None of the values below was calculated or measured; each is a machine-learned estimate of what the named method would yield. Some random noise has been added.

Using ML-HSE06, we find that the defect-defect binding energy for a complex of an empty Sn lattice site and one Y atom in place of a host Sn atom at nearest-neighbour separation in litharge-type SnO (remark: all defects neutral) is 0.7 eV.
Turning to the Si-on-O substitution paired with a single P atom replacing Ti at nearest-neighbour distance in anatase TiO2, the ML-HSE06 pair stabilization energy (energy saved by combining two neutral defects into a neutral complex) amounts to about 2.1 eV.
Checked the ML-HSE06 binding energy (cost of moving the two defects far apart, all species neutral) for the first-neighbour pair formed by substitutional C on the As site and one Sc atom in place of a host B atom in zinc-blende BAs and got 2.0 eV.
We consider a defect pair in Sc2O3 with interstitial Ta next to Zn occupying one Sc site, for which the ML-HSE06 neutral binding energy (referenced to the two isolated neutral defects, positive if pairing is favoured) is about 5.4 eV.
Note on Hf0.5Zr0.5O2 in hafnia's polar orthorhombic form, with Hf and Zr in alternate (001) planes containing the Zr monovacancy and the As_Hf substitutional defect as nearest neighbours: binding energy (drop in energy from two distant neutral defects to one neutral pair) with ML-HSE06 is 3.7 eV.
If ML-HSE06 is used for Br occupying one O site with a single Na interstitial as its nearest neighbour in anatase TiO2 (remark: all defects neutral), the resulting defect-pair binding energy is -0.4 eV.
Modelling the nearest-neighbour pair of the Co adatom and an extra Ti atom on the monolayer in monolayer MoTe2 (remark: all defects neutral) with ML-HSE06, one finds that the pairwise binding energy is 1.1 eV.
For Ag occupying one W site and the Na adatom in adjacent positions in the monolayer WS2 lattice, the pairing energy (isolated neutral defects minus neutral pair, positive if bound) at the ML-HSE06 level of theory is 2.4 eV.
ML-HSE06 binding energy (neutral pair relative to its separate neutral parts, positive if bound) for substitutional Nb on the Y site and the Sb_O substitutional defect in adjacent positions in the Y2O3 (Ia-3) lattice: 3.99 eV.
For Sc at an interstitial site adjacent to Na occupying one B site in BAs (F-43m), ML-HSE06 gives the binding energy (cost of moving the two defects far apart, all species neutral) as about 3.5 eV.
For a vacant O site and C at a site normally held by Cu in adjacent positions in the Cu2O lattice, the pairing energy (isolated neutral defects minus neutral pair, positive if bound) at the ML-HSE06 level of theory is 0.6 eV.
For a system consisting of F substituting for Te immediately neighbouring an extra H atom between lattice sites in ZnTe, the ML-HSE06 binding energy (separated minus paired, all defects neutral) is 2.1 eV.
In the ML-HSE06 description of a single As atom replacing N next to In substituting for Al in wurtzite AlN, the complex binding energy (sum of the two neutral formation energies minus that of the neutral pair) is 0.3 eV.
Going by ML-HSE06, the binding energy (drop in energy from two distant neutral defects to one neutral pair) for S occupying one O site and the Sc_i defect on neighbouring sites in bixbyite Y2O3 should be about 0.5 eV.
For ZnSe (F-43m) with interstitial Nb sitting right next to one Zr atom in an interstitial position, the association energy (energy released on pairing, with all species neutral) expected from ML-HSE06 is about 2.02 eV.
Next is the N_i defect and Au at an interstitial site in adjacent positions in the zinc-blende ZnTe lattice (remark: all defects neutral), where ML-HSE06 puts the defect-pair binding energy at about 1.5 eV.
The value we adopt for the ML-HSE06 pairwise binding energy of the B_i defect captured by the V_Zr defect in ZrO2 (P21/c) (remark: all defects neutral) is 9.6 eV.
As for a single Y atom replacing Sr with one Br atom in place of a host O atom as its nearest neighbour in tetragonal SrTiO3, the binding energy (energy released when two neutral defects form a neutral pair) with ML-HSE06 comes out at 1.0 eV.
